(11-3) monoclinic PdAuBi4 surface in P2_1/c; ML-r2SCAN+rVV10; γ_surf 0.7 J/m2
(011) orthorhombic Ho3SiS2 surface in Immm; ML-r2SCAN meta-GGA; γ_surf 1.2 J/m2